Within ML-r2SCAN, quasi-harmonic to first order, MgZrO₃ (magnesium zirconate) [R3c] is found to have a r²SCAN orientation-averaged coefficient of linear thermal expansion at 300 K of 7.5 ppm/K.
glassy SiBLaON (20.8 at.% Si, 14.5 at.% B, 3.9 at.% La, 43.7 at.% O and 17 at.% N) was studied in ML-r2SCAN+rVV10 (remark: a learned potential made the glass), where its E_form equals -2.34 eV/atom.
potassium tantalum bromide (KTaBr₆) [R3̄] was studied in ML-r2SCAN+rVV10, where its heat of formation equals -1.29 eV/atom.
Fm3̄m niobium carbide (100)/I4̄2d copper aluminum ditelluride (110) was studied in ML-r2SCAN+rVV10 (remark: this method failed a lab check), where its W_sep equals 0.76 J/m².
Within ML-r2SCAN meta-GGA, TiPdGe on top of c-BN(110) is found to have a specific interfacial energy of 3.22 J/m².
Within ML-r2SCAN meta-GGA, the Ba-Pd compound Ba₅Pd₆ [P4/mmm] is found to have an unscreened plasma frequency of 1.95 eV.
Within ML-r2SCAN+rVV10, P4/mmm TaRu(101)/F4̄3m boron arsenide (110) (remark: this method failed a lab check) is found to have a W_sep of 3.04 J/m².
A (100)-oriented surface of Ti₃VGe₇O₂₂ [P4̄m2] (from the bulk band edges) was studied in ML-HSE06 hybrid DFT, where its ionization energy equals 8.02 eV.
MgTiO₃ (magnesium titanate) [P1̄] was studied in ML-r2SCAN meta-GGA, where its static relative permittivity equals 9.4.
Fm3̄m sodium iodide (110)/I4₁/a strontium molybdate (001) was studied in ML-r2SCAN+rVV10 (remark: this method failed a lab check), where its W_sep equals 0.47 J/m².
Within ML-r2SCAN meta-GGA, sodium molybdenum sulfide (Na₄MoS₅) [P1̄] is found to have a hole effective mass of 2.88 m_e.
platinum diselenide monolayer/Td-MoTe₂ was studied in ML-r2SCAN+rVV10 with HSE06 band edges (remark: this method failed a lab check), where its Φ_Bn equals 0.81 eV.
The (0001) surface of ZnMo3O7 [R-3] (from the bulk band edges) was studied in ML-r2SCAN+U, where its ionization energy equals 5.70 eV.
Within ML-HSE06 hybrid DFT, a silver-site vacancy (VAg) in Ag₃AsS₄ (silver thioarsenate) [Pmn2₁] (remark: further charges may be stable) is found to have a (0/−1) acceptor level above the valence band of 0.10 eV.
Within ML-r2SCAN+rVV10 with HSE06 band edges, P6₃/mmc Ta₂GaC(0001) on top of Fm3̄m hafnium oxide (111) (remark: this method failed a lab check) is found to have a Φ_Bn of 1.41 eV.
Within ML-r2SCAN+rVV10 with HSE06 band edges, P3̄m1 zirconium ditelluride (0001) on top of P4/nmm bismuth oxyfluoride (001) (remark: this method failed a lab check) is found to have a Φ_Bn of 1.82 eV.